Estimates, from a fitted model

SbSe3Sn, ML-estimated electron affinity: 4.6 electron-volts (RT)